Estimated by a model fitted to DFT

According to ML-estimated r2SCAN+rVV10, HfMo₂ (110) [Fd3̄m]/germanium monosulfide (001) [Pnma] (remark: this method failed a lab check: work of separation) has an ideal work of separation (W_sep) of 3.47 J/m².

According to ML-estimated r2SCAN+rVV10, a film of nickel monoaluminide (110) on tugarinovite-type molybdenum dioxide (010) (remark: this method has passed no lab check, and failed one on pairs that react) has a separation work of 1.2 J/m².

According to ML-estimated r2SCAN+rVV10, Zr₅Te₆ (112̄0) [P3̄m1]/FeCo (110) [Pm3̄m] has an ideal work of separation (W_sep) of 2.76 J/m².

According to ML-estimated r2SCAN+rVV10, Ir₃Si (101) [I4/mcm]/V₃S (101) [I4̄2m] has an ideal work of separation (W_sep) of 4.51 J/m².